Approximate values from a learned model for known or invented materials (not simulated directly)

## Hg2CdZnS4 (I-42m), In on Cd's site, in the growth that favours it most
ML-r2SCAN with HSE06 band edges results
remark: further charges may be stable
charge-state +1 formation energy (E_F at the VB maximum): -1.1 eV

## orthorhombic TlLuSiO₄ (Pnma, #62)
ML-r²SCAN results
density-of-states mass of conduction electrons: 1.0 m₀

## orthorhombic Ca₁₂Sn₁₀Pd₂Rh (Pmm2, #25)
ML-r²SCAN results
V/N: 27 Å³/atom

## trigonal Y₄Sc₃Al₄Ga₉Au₁₂ (P3m1, #156)
ML-r²SCAN results
V/N: 19 Å³/atom

## monoclinic Zr₅Pt₄ (C2/m, #12)
ML-r²SCAN results
ρ_calc: 12 g cm⁻³

## rhombohedral LaTi₈O₆ (R3̄m, #166)
ML-r²SCAN results
V/N: 12 Å³/atom

## SrCeO2Br2 (P4mm)
ML-r2SCAN+U results
J_s: 0.01 T

## orthorhombic NbO(VO₄) (Pnma, #62)
ML-r2SCAN shifted to the HSE06 gap results
refractive index n in the crystallographic c direction at λ = 589 nm: 2.3